Learned estimates of DFT results for possibly hypothetical materials (not simulated directly)

Fm-3m KBr(100) covered by Fm-3m Al(110); ML-r2SCAN+rVV10 (remark: this method failed a lab check); work per unit area to separate the interface into two free surfaces: 0.3 J m⁻²
Fm-3m Co2MnAl(110) covered by I4/mmm WSi2(110), fit 3; ML-r2SCAN+rVV10 (remark: this method failed a lab check); work per unit area to separate the interface into two free surfaces: 4.6 J m⁻²
Fm-3m ZrC(100) on Pnma Sb2S3(100); ML-r2SCAN+rVV10 (remark: this method failed a lab check); work per unit area to separate the interface into two free surfaces: 0.6 J m⁻²
I-4 Cu2ZnSnS4(001) covered by P-3m1 Ta2C(0001); ML-r2SCAN+rVV10 (remark: this method failed a lab check); work per unit area to separate the interface into two free surfaces: 3.6 J m⁻²
Pbca ZnSb(100) on Pnma GdScO3(001), fit 2; ML-r2SCAN+rVV10 (remark: this method failed a lab check); work per unit area to separate the interface into two free surfaces: 0.9 J m⁻²
P4_2/mnm ZnF2(100) covered by P6_3/mmc Ti(0001); ML-r2SCAN+rVV10 (remark: this method failed a lab check); work per unit area to separate the interface into two free surfaces: 3.6 J m⁻²
I-42d CuGaS2(101) covered by Pnma BaCu2Se2(100); ML-r2SCAN+rVV10 (remark: this method failed a lab check); work per unit area to separate the interface into two free surfaces: 1.1 J m⁻²
R-3m NaErS2(0001) covered by Cmc2_1 Ge2ON2(010); ML-r2SCAN+rVV10 (remark: this method failed a lab check); work per unit area to separate the interface into two free surfaces: 0.7 J m⁻²
Pbca HfO2(010) covered by R-3m TlErS2(0001); ML-r2SCAN+rVV10 (remark: this method failed a lab check); work per unit area to separate the interface into two free surfaces: 0.3 J m⁻²
Cmcm Sr2Ta2O7(010) on Pnma Ca2SiO4(100); ML-r2SCAN+rVV10 (remark: this method failed a lab check); work per unit area to separate the interface into two free surfaces: 1.2 J m⁻²
Fd-3m LiGa(110) on P63mc BeO(10-10); ML-r2SCAN+rVV10 (remark: this method failed a lab check); work per unit area to separate the interface into two free surfaces: 0.7 J m⁻²
Ia-3 Sc2O3(100) covered by Im-3m Fe(100); ML-r2SCAN+rVV10 (remark: this method failed a lab check); work per unit area to separate the interface into two free surfaces: 1.6 J m⁻²
Fm-3m SrO(100) on C2/c Nb2O5(100); ML-r2SCAN+rVV10 (remark: this method failed a lab check); work per unit area to separate the interface into two free surfaces: 1.2 J m⁻²
Fdd2 Sr3P4(010) covered by I4_1/amd Sn(100); ML-r2SCAN+rVV10 (remark: this method failed a lab check); work per unit area to separate the interface into two free surfaces: 0.8 J m⁻²
P2_12_12_1 Rb2S5(001) covered by F-43m CdS(110); ML-r2SCAN+rVV10 (remark: this method failed a lab check); work per unit area to separate the interface into two free surfaces: 0.4 J m⁻²
Pm-3m Ba3SnO(110) on F-43m ErNiSb(110); ML-r2SCAN+rVV10 (remark: this method failed a lab check); work per unit area to separate the interface into two free surfaces: 1.0 J m⁻²